At the ML-r2SCAN meta-GGA level, orthorhombic Mg$_{3}$Y$_{2}$ in Cmce shows an elastic constant (C33) of 76 GPa.